Output of a DFT surrogate.

We ran ML-r2SCAN+rVV10 on trigonal HgCaP [P3m1, No. 156] and found that its widest phononic band gap is 28 cm^-1.
When Ba2CaMgGa2F14 [C2/c] is calculated with ML-r2SCAN meta-GGA, the widest phononic band gap is 18 cm^-1.
When orthorhombic InBN$_2$ [Pmc2$_1$, No. 26] is calculated with ML-r2SCAN meta-GGA, the widest phononic band gap is 138 cm^-1.
When rhombohedral ScZnCuSe$_3$O$_{10}$ [R3, No. 146] is calculated with ML-r2SCAN meta-GGA, the widest phononic band gap is 112 cm^-1.
We ran ML-r2SCAN+U on SrCdSi2O6 [P21] and found that its widest phononic band gap is 122 cm^-1.
When orthorhombic CoSn$_2$O$_5$ [Cmcm, No. 63] is calculated with ML-r2SCAN+U, the widest phononic band gap is 5 cm^-1.
When VTe3 [Cmce] is calculated with ML-r2SCAN+rVV10, the widest phononic band gap is 23 cm^-1.
When monoclinic Ba$_2$GeP$_2$ [P2$_1$/c, No. 14] is calculated with ML-r2SCAN meta-GGA, the widest phononic band gap is 66 cm^-1.
We ran ML-r2SCAN meta-GGA on tetragonal C$_4$O$_5$N$_2$ [I4cm, No. 108] and found that its widest phononic band gap is 538 cm^-1.
We ran ML-r2SCAN meta-GGA on orthorhombic Mn$_2$IrGe [Imm2, No. 44] and found that its widest phononic band gap is 3 cm^-1.
When cubic lanthanum disilicide [P4$_3$32, No. 212] is calculated with ML-r2SCAN meta-GGA, the widest phononic band gap is 56 cm^-1.
When HfOSe [P213] is calculated with ML-r2SCAN meta-GGA, the widest phononic band gap is 146 cm^-1.
We ran ML-r2SCAN meta-GGA on CsAsP2S6 [P2_1] and found that its widest phononic band gap is 89 cm^-1.
We ran ML-r2SCAN meta-GGA on RhAsS [Pca21] and found that its widest phononic band gap is 20 cm^-1.
We ran ML-r2SCAN meta-GGA on cubic dithorium tricarbide [I$\bar{4}$3d, No. 220] and found that its widest phononic band gap is 439 cm^-1.
We ran ML-r2SCAN meta-GGA on Ag3Fe(GeN)6 [P-31m] and found that its widest phononic band gap is 114 cm^-1.
We ran ML-r2SCAN meta-GGA on rhombohedral MoFeIrSi [R3m, No. 160] and found that its widest phononic band gap is 18 cm^-1.
We ran ML-r2SCAN+rVV10 on MgTa2Te6 [C2/m] and found that its widest phononic band gap is 10 cm^-1.
When tetragonal Ba$_2$Mg$_2$SbAsO [I4mm, No. 107] is calculated with ML-r2SCAN+rVV10, the widest phononic band gap is 4 cm^-1.
When YNiSb [F-43m] is calculated with ML-r2SCAN meta-GGA, the widest phononic band gap is 0 cm^-1.
When MnZr(BO3)2 [R-3] is calculated with ML-r2SCAN+U, the widest phononic band gap is 272 cm^-1.
When Sc6Si4S4O [R3m] is calculated with ML-r2SCAN meta-GGA, the widest phononic band gap is 18 cm^-1.
We ran ML-r2SCAN meta-GGA on tetragonal Cu$_2$FeScSe$_4$ [I$\bar{4}$2m, No. 121] and found that its widest phononic band gap is 27 cm^-1.
When tetragonal Na$_2$FeP$_2$O$_7$ [P$\bar{4}$2$_1$m, No. 113] is calculated with ML-r2SCAN+U, the widest phononic band gap is 227 cm^-1.
When monoclinic MgTi$_2$O$_2$(VO$_4$)$_2$ [P2$_1$/c, No. 14] is calculated with ML-r2SCAN meta-GGA, the widest phononic band gap is 54 cm^-1.
We ran ML-r2SCAN meta-GGA on orthorhombic La$_2$GaN$_3$ [Cmce, No. 64] and found that its widest phononic band gap is 19 cm^-1.
When hexagonal ordered CaAgSb$_{0.5}$P$_{0.5}$ [P$\bar{6}$m2, No. 187] is calculated with ML-r2SCAN+rVV10, the widest phononic band gap is 5 cm^-1.
We ran ML-r2SCAN+rVV10 on orthorhombic AgZn$_2$GaS$_4$ [Pmn2$_1$, No. 31] and found that its widest phononic band gap is 36 cm^-1.
We ran ML-r2SCAN meta-GGA on monoclinic MgSnAsSb [Cc, No. 9] and found that its widest phononic band gap is 28 cm^-1.
When rhombohedral RbBiS$_2$ [R$\bar{3}$, No. 148] is calculated with ML-r2SCAN meta-GGA, the widest phononic band gap is 11 cm^-1.
We ran ML-r2SCAN+rVV10 on PdCl4 [P2/c] and found that its widest phononic band gap is 55 cm^-1.
We ran ML-r2SCAN+rVV10 on tetragonal ordered Hg$_{0.5}$Mg$_{0.5}$Te [I$\bar{4}$2d, No. 122] and found that its widest phononic band gap is 84 cm^-1.